Properties predicted by machine learning for real and hypothetical materials.

[ML-r2SCAN meta-GGA] crystalline Cr3Hf/ZrO2 interface (remark: a learned potential made the glass; this method failed a lab check): gate electrode EWF = 3.66 eV
[ML-HSE06 hybrid DFT] triclinic RaZrSi3O9 (P1, #1): estimated band gap Eg = 6.60 eV
[ML-r2SCAN+rVV10] bilayer Ni2BiSe2 (remark: this method failed a lab check): W_sep = 0.483 J/m2
[ML-r2SCAN+rVV10 with HSE06 band edges] In(101)/MgF2(101): Schottky barrier Φn = 2.68 eV